About these data: all values are estimated by a machine-learned model of the named method and are neither calculated nor measured. Some random noise has been added.

For a single Sn atom replacing Al and the Bi-on-Al substitution on neighbouring sites in Al2O3 (C2/m), estimated HSE06 gives the pair stabilization energy (energy saved by combining two neutral defects into a neutral complex) as 1.4 eV.
Based on estimated HSE06, the pair dissociation energy (energy needed to split the neutral pair into isolated neutral defects) for interstitial Al next to one Zn atom in place of a host N atom in Si2N2O (Cmc21) is estimated at 3.02 eV.
Q: What is the estimated HSE06 neutral-pair binding energy (positive when the pair is more stable than its separate neutral parts) for the 1NN complex of Cl at an interstitial site with vanadium at an interstitial site in La2O3 (P-3m1)? A: 4.12 eV.
With the estimated HSE06 functional, the binding energy for a defect pair in InGaAs2 with Te at a site normally held by As next to the Co_i defect (remark: all defects neutral) works out to 0.72 eV.
